# Values estimated by a neural network for possibly hypothetical materials

* Ca<sub>3</sub>AlGa<sub>2</sub>Co<sub>3</sub>Ni [#65]: ML-r²SCAN Drude plasma frequency 2.33 eV